ML-r2SCAN+rVV10 predicts that PrOCl (space group P4/nmm) (at 300 K) has an isotopically pure lattice thermal conductivity of 6.8 W/(m K).
ML-r²SCAN gives the (001) face of monoclinic Cs₇RbPu₈F₄₀ (space group #5) (from the bulk band edges) an ionization energy of 6.06 eV.
ML-r2SCAN+rVV10 gives La3ThPd3O9 (space group P1) a mean electron effective mass of 1.24 m_e.
an ML model of a dielectric-dependent hybrid with spin–orbit coupling gives the interface of β-Al₀.₅In₀.₂₅Ga₁.₂₅O₃ with β-Al₁.₂₅In₀.₅Ga₀.₂₅O₃, coherently strained to (001)-oriented β-In₀.₂₅Ga₁.₇₅O₃ (remark: this method failed a lab check) an electron barrier from the first layer into the second of 0.28 eV.
ML-r2SCAN+rVV10 with HSE06 band edges gives a film of InSe(0001) [P6₃/mmc] on BaO(100) [Fm3̄m], coincidence cell 2 a valence offset (film less substrate) of -0.69 eV.
ML-r²SCAN gives Ga at infinite dilution in cubic P (space group #225) a heat of solution from its element of 0.04 eV.
ML-r²SCAN gives Y2Ag3ZnSi4 (space group P-4m2) a plasma frequency of 3.86 eV.
ML-r2SCAN with HSE06 band edges gives O-terminated diamond(110) covered by HfMo₂ (remark: this method failed a lab check) an electron barrier of 3.29 eV.
ML-r2SCAN on a learned potential's paths gives Hf diffusion via vacancies in hexagonal HfRuP (path: the easiest) a migration barrier of 3.23 eV.
ML-HSE predicts that monoclinic P₂Sb₃ (space group #8) has an estimated band gap of 0.00 eV.
ML-r2SCAN+rVV10 gives tetragonal SnSi₁₅S₃₂ (space group #82) a mean lattice thermal conductivity with one isotope of each element at 300 K by the Boltzmann equation in r2SCAN of 2.31 W/(m K).
ML-r²SCAN gives Sb at infinite dilution in cubic W (space group #229) a heat of solution from its element of 2.21 eV.
ML-r²SCAN gives AgH7C5O2 (space group P21/c) an electronic permittivity by r2SCAN of 2.99.
ML-HSE06+D3 gives monoclinic NpTe₂ (space group #15) an estimated band gap of 0.03 eV.
ML-r²SCAN predicts that Al with Au in solid solution (400 K) has a free energy of segregation to grain boundaries of -0.47 eV.
ML-r²SCAN gives monoclinic RbAcSiO₄ (space group #12) an estimated band gap of 4.89 eV.
ML-r²SCAN predicts that Hg2TeS (space group I-42d) has a formation energy of -0.20 eV/atom.
ML-HSE gives trigonal CSb₃ (space group #164) an estimated band gap of 0.00 eV.
ML-HSE06 with spin–orbit coupling predicts that the interface of In₀.₅Ga₀.₅As₀.₉₃₇₅Sb₀.₀₆₂₅ with AlSb₀.₃₇₅As₀.₆₂₅, coherently strained to (001)-oriented InP (remark: this method failed a lab check) has a hole barrier from the first layer into the second of 0.18 eV.
ML-HSE06 with spin–orbit coupling gives the interface of GaSb₀.₆₂₅As₀.₃₇₅ with Cd₀.₃₇₅Mg₀.₆₂₅S₀.₁₂₅Se₀.₆₈₇₅Te₀.₁₈₇₅, coherently strained to (001)-oriented In₀.₂₅Al₀.₇₅As (remark: this method failed a lab check) an electron barrier from the first layer into the second of -0.08 eV.
ML-r²SCAN predicts that Sr₀.₅₁Si₀.₄₉O₀.₈₂₄N₀.₄₄₄ glass (remark: a learned potential made the glass) has a formation energy of -2.45 eV/atom.
ML-r²SCAN gives the (010) face of orthorhombic Y₂Zn₃ (space group #63) a work function of 2.93 eV.
ML-r²SCAN predicts that amorphous As16Ge27Se16S41 (remark: a learned potential made the glass) has a static dielectric constant of 9.0.
ML-HSE predicts that Sr2CaMn4Sn2O9 (space group P-4) has an estimated band gap of 2.18 eV.